Estimated by a model fitted to DFT

| Crystal | Symmetry | System | Theory | Result |
|---|---|---|---|---|
| polar orthorhombic HfO$_2$ | Pca2$_1$ | Fe–O defect pair (Fe$_{\mathrm{Hf}}$–O$_{\mathrm{i}}$) | estimated HSE06 hybrid DFT | binding energy E$_b$ for Fe$_{\mathrm{Hf}}^{-}$ + O$_{\mathrm{i}}^{0}$ -> (Fe$_{\mathrm{Hf}}$-O$_{\mathrm{i}}$)$^{-}$ (positive if bound) 0.37 eV |
| ZrHfO$_4$ | Pc | Re–vacancy defect pair (Re$_{\mathrm{Zr}}$–V$_{\mathrm{Zr}}$), chemically ordered alloy | ML-HSE06 hybrid DFT | binding energy E$_b$ for Re$_{\mathrm{Zr}}^{+}$ + V$_{\mathrm{Zr}}^{4-}$ -> (Re$_{\mathrm{Zr}}$-V$_{\mathrm{Zr}}$)$^{3-}$ (positive if bound) 0.85 eV |
| wurtzite GaN | P6$_3$mc | Ga–Sr defect pair (Ga$_{\mathrm{N}}$–Sr$_{\mathrm{Ga}}$) | ML-estimated HSE06 hybrid DFT | binding energy E$_b$ for Fermi level at the conduction band minimum (positive if bound) -0.54 eV |
| monoclinic ZrO2 | P21/c | N on O's site next to Sn on Zr's site | estimated HSE06 hybrid DFT | binding energy E$_b$ for neutral pair from neutral constituents (positive if bound) 0.37 eV |
| zinc-blende SiGe | - | F–Sn defect pair (F$_{\mathrm{Si}}$–Sn$_{\mathrm{Ge}}$), chemically ordered alloy | ML-HSE06 hybrid DFT | binding energy E$_b$ for neutral pair from neutral constituents (positive if bound) 0.74 eV |
| θ-Al$_2$O$_3$ | C2/m | N–C defect pair (N$_{\mathrm{O}}$–C$_{\mathrm{i}}$) | surrogate HSE06 hybrid DFT | binding energy E$_b$ for N$_{\mathrm{O}}^{0}$ + C$_{\mathrm{i}}^{2+}$ -> (N$_{\mathrm{O}}$-C$_{\mathrm{i}}$)$^{2+}$ (positive if bound) 2.32 eV |
| beta-Ga$_2$O$_3$ | - | Mg–Na defect pair (Mg$_{\mathrm{Ga}}$–Na$_{\mathrm{i}}$) | ML-predicted HSE06 hybrid DFT | binding energy E$_b$ for Mg$_{\mathrm{Ga}}^{-}$ + Na$_{\mathrm{i}}^{+}$ -> (Mg$_{\mathrm{Ga}}$-Na$_{\mathrm{i}}$)$^{0}$ (positive if bound) 0.62 eV |
| h-BN | P6$_3$/mmc | Ga–P defect pair (Ga$_{\mathrm{B}}$–P$_{\mathrm{B}}$) | estimated HSE06 hybrid DFT | binding energy E$_b$ for Ga$_{\mathrm{B}}^{-}$ + P$_{\mathrm{B}}^{-}$ -> (Ga$_{\mathrm{B}}$-P$_{\mathrm{B}}$)$^{2-}$ (positive if bound) 0.93 eV |
| MgO | Fm-3m | Zr on Mg's site next to Zr on Mg's site | surrogate HSE06 hybrid DFT | binding energy E$_b$ for Zr$_{\mathrm{Mg}}^{0}$ + Zr$_{\mathrm{Mg}}^{0}$ + e⁻ -> (Zr$_{\mathrm{Mg}}$-Zr$_{\mathrm{Mg}}$)$^{-}$ (positive if bound) 1.01 eV |
| Si$_2$N$_2$O | Cmc2$_1$ | Ga–vacancy defect pair (Ga$_{\mathrm{N}}$–V$_{\mathrm{Si}}$) | surrogate HSE06 hybrid DFT | binding energy E$_b$ for Ga$_{\mathrm{N}}^{-}$ + V$_{\mathrm{Si}}^{3-}$ -> (Ga$_{\mathrm{N}}$-V$_{\mathrm{Si}}$)$^{4-}$ (positive if bound) 1.75 eV |
| bixbyite In$_2$O$_3$ | Ia$\bar{3}$ | Be–Hf defect pair (Be$_{\mathrm{In}}$–Hf$_{\mathrm{In}}$) | ML-HSE06 hybrid DFT | binding energy E$_b$ for neutral pair from neutral constituents (positive if bound) 1.99 eV |
| beta-Si$_3$N$_4$ | P6$_3$/m | In–H defect pair (In$_{\mathrm{Si}}$–H$_{\mathrm{i}}$) | estimated HSE06 hybrid DFT | binding energy E$_b$ for Fermi level at the valence band maximum (positive if bound) 0.55 eV |
| tetragonal SrTiO3 | I4/mcm | B on Ti's site next to Li on Ti's site | estimated HSE06 hybrid DFT | binding energy E$_b$ for B$_{\mathrm{Ti}}^{-}$ + Li$_{\mathrm{Ti}}^{-}$ -> (B$_{\mathrm{Ti}}$-Li$_{\mathrm{Ti}}$)$^{2-}$ (positive if bound) 0.48 eV |
| ZnGaInO$_4$ | P2/m | Al–Sr defect pair (Al$_{\mathrm{Ga}}$–Sr$_{\mathrm{In}}$), chemically ordered alloy | ML-estimated HSE06 hybrid DFT | binding energy E$_b$ for Al$_{\mathrm{Ga}}^{0}$ + Sr$_{\mathrm{In}}^{+}$ -> (Al$_{\mathrm{Ga}}$-Sr$_{\mathrm{In}}$)$^{+}$ (positive if bound) 0.04 eV |
| alpha-quartz SiO$_2$ | P3$_2$21 | Sr–Zr defect pair (Sr$_{\mathrm{Si}}$–Zr$_{\mathrm{Si}}$) | ML-estimated HSE06 hybrid DFT | binding energy E$_b$ for Sr$_{\mathrm{Si}}^{+}$ + Zr$_{\mathrm{Si}}^{0}$ -> (Sr$_{\mathrm{Si}}$-Zr$_{\mathrm{Si}}$)$^{+}$ (positive if bound) 0.79 eV |
| tetragonal SnO | - | C–Zr defect pair (C$_{\mathrm{Sn}}$–Zr$_{\mathrm{Sn}}$) | ML-HSE06 hybrid DFT | binding energy E$_b$ for neutral pair from neutral constituents (positive if bound) 0.25 eV |
| diamond cubic Si | Fd-3m | Pt on Si's site next to interstitial N | estimated HSE06 hybrid DFT | binding energy E$_b$ for neutral pair from neutral constituents (positive if bound) 1.47 eV |
| 4H-SiC | - | P–Cu defect pair (P$_{\mathrm{C}}$–Cu$_{\mathrm{i}}$) | estimated HSE06 hybrid DFT | binding energy E$_b$ for P$_{\mathrm{C}}^{+}$ + Cu$_{\mathrm{i}}^{+}$ -> (P$_{\mathrm{C}}$-Cu$_{\mathrm{i}}$)$^{2+}$ (positive if bound) -0.32 eV |
| 2H-MoS2 | P63/mmc | Li on Mo's site next to interstitial Ni | estimated HSE06 hybrid DFT | binding energy E$_b$ for Li$_{\mathrm{Mo}}^{2-}$ + Ni$_{\mathrm{i}}^{+}$ -> (Li$_{\mathrm{Mo}}$-Ni$_{\mathrm{i}}$)$^{-}$ (positive if bound) 1.82 eV |
| C | Fd-3m | vacancy of C next to interstitial Li | ML-predicted HSE06 hybrid DFT | binding energy E$_b$ for neutral pair from neutral constituents (positive if bound) 7.14 eV |
| hexagonal La$_2$O$_3$ | - | B–Sr defect pair (B$_{\mathrm{La}}$–Sr$_{\mathrm{La}}$) | ML-estimated HSE06 hybrid DFT | binding energy E$_b$ for B$_{\mathrm{La}}^{0}$ + Sr$_{\mathrm{La}}^{-}$ -> (B$_{\mathrm{La}}$-Sr$_{\mathrm{La}}$)$^{-}$ (positive if bound) 0.21 eV |